{"compound": "cubic Sm₃InSe", "space_group": "Pm3̄m, No. 221", "method": "ML-r2SCAN meta-GGA", "D(EF) [per eV per atom]": 0.46}
{"compound": "orthorhombic Zn₃NiO₄", "space_group": "Cmc2₁, No. 36", "method": "ML-r2SCAN+U", "lowest energy among non-FM spin configurations, referenced to FM [meV per magnetic atom]": -7}
{"compound": "orthorhombic Ga₂CuBiWO₁₁", "space_group": "P222₁, No. 17", "method": "ML-r2SCAN meta-GGA", "Fröhlich α (holes)": 4}
{"compound": "tetragonal Cu₄Al", "space_group": "P4/mmm, No. 123", "method": "ML-r2SCAN+rVV10", "lowest energy among non-FM spin configurations, referenced to FM [meV per magnetic atom]": 3}
{"compound": "monoclinic LaMoN₃", "space_group": "C2/c, No. 15", "method": "ML-r2SCAN meta-GGA", "predicted slope of the minimum direct gap vs. ln(V/V0) [eV]": 0.2}
{"compound": "monoclinic Ba₄In₁₀As₇N₃", "space_group": "C2/m, No. 12", "method": "ML-r2SCAN meta-GGA", "lattice vibrational free energy at 200 K [meV atom⁻¹]": -2}
{"compound": "tetragonal CuMnSn", "space_group": "I4/mmm, No. 139", "method": "ML-r2SCAN meta-GGA", "gravimetric heat capacity at constant volume (298 K) [J/(g K)]": 0.30}
{"compound": "orthorhombic Ni₄InSi", "space_group": "Pmc2₁, No. 26", "method": "ML-r2SCAN meta-GGA", "interband ε2 at 0.5 eV": 78}
{"compound": "tetragonal Sc₄YSb₅", "space_group": "I4/m, No. 87", "method": "ML-r2SCAN+rVV10", "interband ε2 at 3 eV": 14}
{"compound": "orthorhombic MgZr₂N₃", "space_group": "Pnma, No. 62", "method": "ML-r2SCAN meta-GGA", "minimum plasma frequency [eV]": 3.9}
{"compound": "triclinic C₁₀H₁₂CoNO₇P", "space_group": "P1̄, No. 2", "method": "ML-r2SCAN+rVV10", "B [GPa]": 22}
{"compound": "rhombohedral ZrTa(PO₄)₃", "space_group": "R3c, No. 161", "method": "ML-r2SCAN shifted to the HSE06 gap", "ideal solar cell efficiency η (thickness L = 0.5 μm, direct absorption) [%]": 0}